Estimated by a model fitted to DFT

Compound & Space group & System & Functional & Remark & Result \\
\hline
beta-Ga2O3 & - & first-neighbour pair formed by Mn occupying one Ga site and Y substituting for Ga & estimated HSE06 & shallow levels aren't counted & +1/0 level below the conduction band minimum 2.49 eV \\
monoclinic ZrO2 & P21/c & F_O-P_O pair & ML-HSE06 & shallow levels aren't counted & distance of the 0/-1 level below the conduction band 0.01 eV \\
rutile (TiO2) & - & Y_Ti-Be_i pair & ML-estimated HSE06 & shallow levels aren't counted & charge transition level (+2/+1) below the conduction band minimum 3.06 eV \\
monoclinic HfO2 & P21/c & arsenic atom occupying an oxygen site next to rhenium on the hafnium site & ML-estimated HSE06 & shallow levels aren't counted & -2/-3 transition level relative to the CBM (downward) 0.31 eV \\
crystalline InGaZnO4, with Ga and Zn ordered in rows & - & K at a site normally held by Ga adjacent to the Ca_Zn substitutional defect & ML-predicted HSE06 & shallow levels aren't counted & energy of the +2/+1 transition below the conduction band bottom 2.75 eV \\
wurtzite AlN & - & substitutional sodium on the aluminum sublattice beside manganese replacing an aluminum atom & ML-estimated HSE06 & shallow levels aren't counted & CBM-referenced depth of ε(0/-1) 3.89 eV \\
C & Fd-3m & Ge_C-Re_C pair & ML-HSE06 & shallow levels aren't counted & depth of the +3/+2 level below the CBM 4.13 eV \\
cubic InP & F-43m & substitutional chlorine on the phosphorus sublattice next to a gallium atom occupying a phosphorus site & ML-estimated HSE06 & shallow levels aren't counted & E_C − ε(+1/0) 0.75 eV \\
wurtzite GaN & - & vacancy on the N site paired with a Ga_i interstitial & ML-predicted HSE06 & shallow levels aren't counted & depth of the 0/-1 level below the CBM 0.03 eV \\
bulk 2H-WSe2 & - & C_i interstitial next to a Ni_i interstitial & estimated HSE06 & shallow levels aren't counted & distance of the 0/-1 level below the conduction band 0.15 eV \\
α-quartz silica & P3221, trigonal & pair made of an interstitial vanadium atom and a Si vacancy & surrogate HSE & shallow levels aren't counted & transition level below conduction band (+2/+1) 7.2 eV \\
4H-SiC & - & single Sn atom replacing C with interstitial C as its nearest neighbour & ML-estimated HSE06 & shallow levels aren't counted & charge transition level (+3/+2) below the conduction band minimum 2.9 eV \\
cubic In2O3 & - & extra F atom between lattice sites with the Y-on-In substitution as its nearest neighbour & estimated HSE06 & shallow levels aren't counted & ε(+1/0) measured down from the conduction band edge 2.44 eV \\
zircon, ZrSiO4 & - & complex of hafnium replacing a silicon atom and hafnium replacing a zirconium atom & ML-HSE06 & shallow levels aren't counted & transition level below conduction band (+1/0) 6.22 eV \\
Si-I & - & Na interstitial paired with the vanadium interstitial & ML-predicted HSE06 & shallow levels aren't counted & (2+/1+) thermodynamic transition level below the conduction band edge 0.57 eV \\
h-BN & P63/mmc & complex of Ba at a B site and interstitial H & ML-estimated HSE06 & shallow levels aren't counted & +2/+1 level below the conduction band minimum 5.34 eV \\